Estimates, from a fitted model

# ML-estimated θ_D [K]; ML-estimated melting temperature [kelvin]; ML-estimated room-temperature thermal conductivity [W/m·K]
Sr0.9Ba0.1, 138 978 14.2
Fe0.08Hg0.92S, 147 915 0.76
Zr0.95Yb0.05, 260 1769 14.4
La0.5Ho0.5, 157 1350 11.3
C2 Eu1 Ir2, 256 1850 12.8
Mn1 Ta3, 303 2300 19.9
S1 Te1 Zr1 (space group P-3m1, #164), 220 1626 3.34
LaSnGa, 313 1479 2.29